A fitted model's guesses for possibly hypothetical materials (not calculations).

ML-hybrid DFT (HSE06) gives C₁₃H₁₂O₅ [P2₁, monoclinic] a clamped-ion dielectric permittivity ε(∞) of 2.72.
ML-DFT (r2SCAN) gives Li4Sc2Si5As6O30 [P-1] a clamped-ion dielectric permittivity ε(∞) of 2.97.
ML-hybrid DFT (HSE06) gives Cs2CuF6 [Fm-3m] a clamped-ion dielectric permittivity ε(∞) of 2.42.
ML-DFT (r2SCAN) gives LaNdAl₂O₆ [R32, rhombohedral] a clamped-ion dielectric permittivity ε(∞) of 4.30.
ML-HSE06, on the structure from r²SCAN gives Ra₁₅FeO₁₆ [Cm, monoclinic] a clamped-ion dielectric permittivity ε(∞) of 3.86.
ML-r²SCAN+U and HSE06 predicts that double perovskite Pb₂MnWO₆ [Pnma, orthorhombic] has a clamped-ion dielectric permittivity ε(∞) of 5.44.
ML-DFT (r2SCAN) predicts that K₂InSi₄As₇ [Cm, monoclinic] has a clamped-ion permittivity ε∞ computed with the r2SCAN functional of 8.3.
ML-DFT (r2SCAN) gives KLi₃S₂ [C2/m, monoclinic] a clamped-ion permittivity ε∞ computed with the r2SCAN functional of 3.38.
ML-DFT (r2SCAN) predicts that LaInO₃ [Pnma, orthorhombic] has a clamped-ion permittivity ε∞ computed with the r2SCAN functional of 4.51.
ML-r²SCAN+U and HSE06 gives Mo2O5 [Imm2] a clamped-ion dielectric permittivity ε(∞) of 6.11.
ML-hybrid DFT (HSE06) gives NaNdS₂ [R-3m, rhombohedral] a clamped-ion dielectric permittivity ε(∞) of 4.79.
ML-hybrid DFT (HSE06) predicts that YScCu₂Zn₂P₄ [P3m1, trigonal] has a clamped-ion dielectric permittivity ε(∞) of 13.4.
ML-hybrid DFT (HSE06) gives BaYAuSe₃ [C2/m, monoclinic] a clamped-ion dielectric permittivity ε(∞) of 7.05.
ML-DFT (r2SCAN) predicts that LiCu3S2 [Ibam] has a clamped-ion dielectric permittivity ε(∞) of 7.23.
ML-DFT (r2SCAN) gives CsK₂Al₅Ag₃Sb₃As₄ [P-1, triclinic] a clamped-ion dielectric permittivity ε(∞) of 9.2.
ML-DFT (r2SCAN) predicts that MgCa3S4 [P-43m] has a clamped-ion permittivity ε∞ computed with the r2SCAN functional of 3.48.
ML-r²SCAN and r²SCAN+rVV10 gives Y₃NTe₃ [C2/m, monoclinic] a clamped-ion dielectric permittivity ε(∞) of 8.2.
ML-r²SCAN and r²SCAN+rVV10 gives K₂SiAs₂ [Ibam, orthorhombic] a clamped-ion dielectric permittivity ε(∞) of 5.69.
ML-DFT (r2SCAN) predicts that K₃CuO₅ [I4/m, tetragonal] has a clamped-ion permittivity ε∞ computed with the r2SCAN functional of 3.37.
ML-DFT (r2SCAN) predicts that BaCaLaBiO₆ [P-1, triclinic] has a clamped-ion dielectric permittivity ε(∞) of 4.32.
ML-HSE06, on the structure from r²SCAN+U predicts that Pb₂Mo₃O₈ [P-1, triclinic] has a clamped-ion dielectric permittivity ε(∞) of 6.03.
ML-r²SCANh gives CaBi₂O₄ [C2/c, monoclinic] a clamped-ion dielectric permittivity ε(∞) of 4.21.
ML-DFT (r2SCAN) gives YBiSc₂(BO₃)₄ [P1, triclinic] a clamped-ion permittivity ε∞ computed with the r2SCAN functional of 3.73.
ML-hybrid DFT (HSE06) predicts that CaWO₄·2H₂O [C2/c, monoclinic] has a clamped-ion dielectric permittivity ε(∞) of 2.68.
ML-DFT (r2SCAN) gives Y2Al3FeN6 [Cc] a clamped-ion dielectric permittivity ε(∞) of 6.23.
ML-hybrid DFT (HSE06) predicts that Rb₂CS₃ [C2/c, monoclinic] has a clamped-ion dielectric permittivity ε(∞) of 3.23.
ML-DFT (r2SCAN) predicts that Zn₂TaN₃ [R3c, rhombohedral] has a clamped-ion permittivity ε∞ computed with the r2SCAN functional of 6.71.
ML-DFT (r2SCAN) gives Ca₂SnP₂N₁₂ [P-1, triclinic] a clamped-ion permittivity ε∞ computed with the r2SCAN functional of 3.96.
ML-DFT (r2SCAN) gives Fr3NaS2O8 [P-3m1] a clamped-ion dielectric permittivity ε(∞) of 2.55.
ML-hybrid DFT (HSE06) predicts that Ag₂MgGeO₄ [P2/m, monoclinic] has a clamped-ion dielectric permittivity ε(∞) of 4.68.
ML-hybrid DFT (HSE06) predicts that SrMgBCO5 [C2/m] has a clamped-ion dielectric permittivity ε(∞) of 2.72.
ML-hybrid DFT (HSE06) gives Li₂CdI₄ [P2/c, monoclinic] a clamped-ion dielectric permittivity ε(∞) of 4.11.